Estimates, from a fitted model

# ML-estimated mean atomic volume [Å³ per atom]; ML-estimated rigidity modulus [GPa]; ML-estimated melting point [K]; ML-estimated characteristic Debye temperature [K]
Mn2SeI2 is 30.1 10.9 1128 153
Sr-Ir compound SrIr is 26.7 24.1 1534 168
InSi7H2ClOF4 is 17.63 11.4 655 259
LiAuH3C6F5 is 11.91 6.6 501 210
Cs3AlC2O7 is 17.79 15.0 1041 237
Ca2CdWO6 is 12.70 62 2029 415
LaTiAs3 (lanthanum titanium arsenide) is 21.1 46.5 1623 288
Ba2NaSiO4F is 15.39 37.3 1750 356
Sr4Ti3Ge3O15 is 12.54 65 1682 489
TlRuO2 (thallium ruthenium oxide) is 14.92 31.1 1243 230
Pr2CoPtO6 is 12.26 58 1940 350
Al5Ni is 15.55 52 1020 489
Yb-Ni compound Yb8Ni3 is 28.0 14.1 856 148
YZr4P12 (yttrium zirconium phosphide) is 17.40 71 1649 493
Sr2AlAsO6 is 10.93 114 1879 632
CuH2Ni2Cl3O2 is 14.24 16.0 833 256